Output of a DFT surrogate for known or invented materials (not simulated directly).

[ML-r2SCAN+rVV10] Mg₄SSe₃ [P3₂21]: Young's modulus E = 57 GPa
[ML-r²SCAN] Au₄CaGa [P4/mmm]: reflectance at 633 nm = 74.2 %
[ML-r²SCAN] Al₁₀Mg₃ZnZr [Fm3̄m]: √⟨v_F²⟩ = 6.17 ×10⁵ m/s
[ML-r2SCAN+U] La₂NiO₆Pd [R3̄]: mdh* = 2.92 m_e
[ML-r2SCAN + SOC] FrLiMgSe₂ [I4̄m2]: conduction band spin splitting parameter αc = 0.0769 eV Å
[ML-r²SCAN] Pt₃Rh₇ [Pmna]: energy of formation including the spin-orbit interaction = -0.02 eV/atom
[ML-r²SCAN] NbO₆PuRh [P312]: estimated direct band gap = 0.58 eV
[ML-r²SCAN] Al₃IrPd₂ [P4/mmm]: highest plasma frequency ωp in any direction = 6.40 eV
[ML-r2SCAN shifted to the HSE06 gap] Fe₂LaO₅Ra [Pbam]: Abbe number Vd = 13.0
[ML-r²SCAN] As₄CaZr₃ [Cmmm]: Young's modulus E = 157 GPa
[ML-r²SCAN] Al₁₂CoNb₃Pt₃₆Ti₂ [P4/mmm]: ε2^inter(1.25 eV) = 38.5
[ML-r²SCAN] Ca5PdGa2 [I4/mcm]: solar absorptance of an opaque sample = 38.7 %